{"compound": "amorphous B23Ga9Zr68 alloy", "method": "ML-DFT-r2SCAN", "remark": "a learned potential made the glass", "formation energy relative to the pure elements [eV atom⁻¹]": -0.2}